Estimates, from a fitted model

# ML-estimated C_13 [GPa]; ML-estimated atomic volume Ω [Å³]; ML-estimated Debye characteristic temperature [K]; ML-estimated bulk modulus [gigapascals]; ML-estimated melting point [K]
C3K = 9.8 18.7 282 26.6 1100
CaHf2 = 35.3 27 214 58 1700
Be2GeSe4 = 37.3 21 314 54 1300
Dy0.98Ho0.02 (P63/mmc) = 23.5 31 183 41.0 1600
Ge4Mn3NdSi2 = 42.5 16.1 387 107 1300
Cd3H8C2O10 = 34.8 10.1 307 40.7 730
AgS2Sc = 54 19.9 264 69 1500
B2Co2NY (No. 139) = 133 10.7 552 205 1900